Task: estimate the ML-r2SCAN + SOC result for AgPbSCl (Cm).
Answer: r²SCAN bandgap including SOC 1.3 eV

Q: What does ML-r2SCAN + SOC give for H25C25N3O4 (R3m)?
A: The r²SCAN bandgap including SOC is 3.0 eV.

Q: What does ML-r2SCAN + SOC give for BaGaSb (P3m1)?
A: The r²SCAN bandgap including SOC is 0.2 eV.

Task: estimate the ML-r2SCAN + SOC result for SrMg3GeN4 (P3m1).
Answer: r²SCAN bandgap including SOC 1.5 eV

Q: What does ML-r2SCAN + SOC give for Cs2RbGe2Cl7 (C2/m)?
A: The r²SCAN bandgap including SOC is 2.0 eV.

Q: What does ML-r2SCAN + SOC give for RbSbP2S4O4 (P-1)?
A: The r²SCAN bandgap including SOC is 3.0 eV.

Task: estimate the ML-r2SCAN + SOC result for Sr2La4Al3Si2N11 (I-4).
Answer: r²SCAN bandgap including SOC 2.6 eV

Q: What does ML-r2SCAN + SOC give for CsNa2GaF6 (P-1)?
A: The r²SCAN bandgap including SOC is 6.8 eV.

Task: estimate the ML-r2SCAN + SOC result for Al3Te5 (P-1).
Answer: r²SCAN bandgap including SOC 1.2 eV

Q: What does ML-r2SCAN + SOC give for Ti2Cd2TeSO12 (P-421m)?
A: The r²SCAN bandgap including SOC is 2.6 eV.

Task: estimate the ML-r2SCAN + SOC result for RbTlCaBr6 (P312).
Answer: r²SCAN bandgap including SOC 2.0 eV

Q: What does ML-r2SCAN + SOC give for BaBeHgI2O8 (P21)?
A: The r²SCAN bandgap including SOC is 3.4 eV.

Task: estimate the ML-r2SCAN + SOC result for Ag5VSe4Cl2 (Amm2).
Answer: r²SCAN bandgap including SOC 0.3 eV

Task: estimate the ML-r2SCAN + SOC result for Na2Zr(VO4)2 (P-3).
Answer: r²SCAN bandgap including SOC 3.9 eV

Task: estimate the ML-r2SCAN + SOC result for Tl2RbGe2Cl7 (C2/m).
Answer: r²SCAN bandgap including SOC 2.2 eV

Q: What does ML-r2SCAN + SOC give for BiAlTeO6 (P312)?
A: The r²SCAN bandgap including SOC is 2.5 eV.

Q: What does ML-r2SCAN + SOC give for K3Hg2Cl2F5 (I4/mmm)?
A: The r²SCAN bandgap including SOC is 2.0 eV.

Q: What does ML-r2SCAN + SOC give for CsBaErBr6 (C2/c) (remark: 4f levels left out)?
A: The r²SCAN bandgap including SOC is 4.9 eV.

Q: What does ML-r2SCAN + SOC give for NaYMgSe3 (Cmcm)?
A: The r²SCAN bandgap including SOC is 2.6 eV.

Task: estimate the ML-r2SCAN + SOC result for K2NaLiO2 (Cmce).
Answer: r²SCAN bandgap including SOC 3.2 eV

Q: What does ML-r2SCAN + SOC give for Cs4Ca3Hg3S8 (C2)?
A: The r²SCAN bandgap including SOC is 2.4 eV.

Task: estimate the ML-r2SCAN + SOC result for BaSr2Sb2 (P-3m1).
Answer: r²SCAN bandgap including SOC 1.5 eV

Task: estimate the ML-r2SCAN + SOC result for Sr2CaS3 (P-3m1).
Answer: r²SCAN bandgap including SOC 2.8 eV

Task: estimate the ML-r2SCAN + SOC result for K6SeS2 (P31m).
Answer: r²SCAN bandgap including SOC 2.3 eV

Task: estimate the ML-r2SCAN + SOC result for TaI2F2 (Pnn2).
Answer: r²SCAN bandgap including SOC 1.4 eV

Q: What does ML-r2SCAN + SOC give for N16H10 (P21/c)?
A: The r²SCAN bandgap including SOC is 5.6 eV.

Q: What does ML-r2SCAN + SOC give for Ba4AlGaAg2S8 (P-1)?
A: The r²SCAN bandgap including SOC is 2.5 eV.

Q: What does ML-r2SCAN + SOC give for H17C19SN5O5 (I4/m)?
A: The r²SCAN bandgap including SOC is 2.6 eV.

Q: What does ML-r2SCAN + SOC give for LiPbI3 (R-3)?
A: The r²SCAN bandgap including SOC is 2.2 eV.

Q: What does ML-r2SCAN + SOC give for Li4Ga3Ge3O12Cl (P-43n)?
A: The r²SCAN bandgap including SOC is 4.4 eV.

Task: estimate the ML-r2SCAN + SOC result for C10H8CaO11Mg (P2/c).
Answer: r²SCAN bandgap including SOC 3.2 eV

Task: estimate the ML-r2SCAN + SOC result for RbPaSe3 (Pm-3m).
Answer: r²SCAN bandgap including SOC 0.8 eV